formula & symmetry & case & method & remark & result \\
\hline
Fm-3m BaO(100) on R-3c Al2O3(11-23) & - & - & ML-r2SCAN+rVV10 & this method failed a lab check & work of separation 2.25 J/m² \\
SrPS$_{3}$ bilayer & - & - & ML-r2SCAN+rVV10 & this method failed a lab check & work of separation 0.230 J/m² \\
Bi$_{4}$O$_{3}$Se$_{3}$ bilayer & - & - & ML-r2SCAN+rVV10 & this method failed a lab check & work of separation 0.353 J/m² \\
Ra$_{2}$InAlO$_{5}$ & P6$_{3}$/mmc & Ra diffusion via vacancies, ion charge: 2, path: the easiest & ML-HSE06 on a learned potential's paths & - & migration barrier 1.70 eV \\